# Values estimated by a neural network (not simulated directly)

GaAsSb (18.75% Sb)/AlGaAs (12.5% Al) heterostructure (substrate: In0.045Ga0.955As(110)) | ML-HSE06 + spin-orbit coupling | predicted second layer's gap: 1.40 eV
Pd4Mo7V3Al (space group Cm) | ML-r²SCAN | daylight through a 10 nm film: 12.8 %
Hg2KTl2F7 (space group P4/ncc) | ML-r²SCAN | electron mass (along c): 0.83 m_e
Ti3Ge8PtO24 (space group Cmmm) | ML-r²SCAN | density: 6.23 g/cm³